La (111)–Ni2Si (210) interface
functional: ML-r2SCAN+rVV10
remark: this method failed a lab check
work of separation: 3.19 J m-2

Pt (111)–Ta2B (101) interface
functional: ML-r2SCAN+rVV10
remark: this method failed a lab check
work of separation: 5.40 J m-2

Ni (111)–NiSi2 (110) interface
functional: ML-r2SCAN+rVV10
remark: this method failed a lab check
work of separation: 4.04 J m-2

Al (111)–Si-terminated Mo5Si3 (110) interface
functional: ML-r2SCAN+rVV10
remark: this method failed a lab check
work of separation: 2.40 J m-2

In(101) on TiN(110) (rock salt structure)
functional: ML-r2SCAN+rVV10
remark: this method failed a lab check
work of separation: 1.99 J m-2

V (110)–rutile-type GeO2 (101) interface
functional: ML-r2SCAN+rVV10
remark: this method failed a lab check
work of separation: 4.56 J m-2

Pd(111) on BaO-ended BaSnO3(001) (cubic perovskite structure)
functional: ML-r2SCAN+rVV10
remark: this method failed a lab check
work of separation: 0.92 J m-2

Al (111)–TiN (001) interface
functional: ML-r2SCAN+rVV10
remark: this method failed a lab check
work of separation: 1.39 J m-2

RuAl (110)–La2SiO5 (100) interface
functional: ML-r2SCAN+rVV10
remark: this method failed a lab check
work of separation: 1.14 J m-2

Hf (0001)–Nb2C (01−11) interface
functional: ML-r2SCAN+rVV10
remark: this method failed a lab check
work of separation: 4.18 J m-2

CuZn (110)–MgWO4 (−111) interface
functional: ML-r2SCAN+rVV10
remark: this method failed a lab check
work of separation: 0.62 J m-2

Os(0001) on LaOBr(001) (matlockite structure)
functional: ML-r2SCAN+rVV10
remark: this method failed a lab check
work of separation: 0.48 J m-2

Na(110) on ZrO2(001) (baddeleyite structure)
functional: ML-r2SCAN+rVV10
remark: this method failed a lab check
work of separation: 0.85 J m-2

Sn(100) on PtSi(011) (MnP structure)
functional: ML-r2SCAN+rVV10
remark: this method failed a lab check
work of separation: 1.50 J m-2

Sb (0001)–B-terminated Mo2B (001) interface
functional: ML-r2SCAN+rVV10
remark: this method failed a lab check
work of separation: 1.21 J m-2

Au (111)–C54-type TiSi2 (001) interface
functional: ML-r2SCAN+rVV10
remark: this method failed a lab check
work of separation: 2.60 J m-2